Calculated results with some random noise added

Compound	Symmetry	System	Method	Remark	Result
zinc-blende ZnS	-	Ag_Zn-Na_Zn complex	approximate HSE06	the host may rearrange around Ag_Zn–Na_Zn(+1)	CBM-referenced depth of ε(+1/0) 3.38 eV
wurtzite AlN	P63mc	Be on Al's site next to C on N's site	approximate HSE06	Be_Al–C_N(+4) may not be converged	+4/0 thermodynamic level below the CBM 4.57 eV
α-GaN	-	iron atom occupying a gallium site next to a lithium atom at an interstitial site	approximate HSE06	-	distance of the +1/0 level below the conduction band 1.35 eV
alpha-quartz SiO2	-	complex of As replacing a Si atom and Mg substituting for Si	approximate HSE06	As_Si–Mg_Si(-3) has rearranged away from the named sites; the host may rearrange around As_Si–Mg_Si(-3); As_Si–Mg_Si(-3) may not be converged	ε(-1/-3) measured down from the conduction band edge 1.41 eV
α-Al2O3	-	Hf substituting for Al beside substitutional Ge on the Al sublattice	approximate HSE06	some electrons of Ge_Al–Hf_Al(-4) may be the host's own; Ge_Al–Hf_Al(-4) may not be converged; the host may rearrange around Ge_Al–Hf_Al(-4)	E_C − ε(-2/-4) 0.34 eV
zinc-blende InP	F-43m	nearest-neighbour configuration of substitutional C on the P site and one Mg atom in place of a host In atom	approximate HSE06	the host may rearrange around C_P–Mg_In(+2)	CBM-referenced depth of ε(+2/-1) 1.16 eV
4H-SiC	-	vacancy on the carbon site next to a V_C vacancy	approximate HSE06	-	E_C − ε(0/-1) 0.34 eV
β-Si3N4	-	Ge on the Si site paired with Ti on the Si site	approximate HSE06	-	transition level below conduction band (0/-1) 2.41 eV
diamond cubic Si	-	complex of substitutional In on the Si sublattice and a Fe_i interstitial	approximate HSE06	-	energy of the +1/0 transition below the conduction band bottom 0.39 eV
c-BN	-	vacancy on the N site beside a C atom occupying a N site	approximate HSE06	C_N–v_N can rearrange into a lower defect	E_C − ε(-1/-2) 0.55 eV
HfZrO4	Pc	complex of gallium substituting for hafnium and a tungsten atom occupying a hafnium site, an ordered alloy	approximate HSE06	a level of Ga_Hf–W_Hf may be missing	charge transition level (+2/+1) below the conduction band minimum 5.21 eV
β-Ga2O3	-	extra H atom between lattice sites immediately neighbouring an extra O atom between lattice sites	approximate HSE06	-	ε(+1/-1) measured down from the conduction band edge 1.83 eV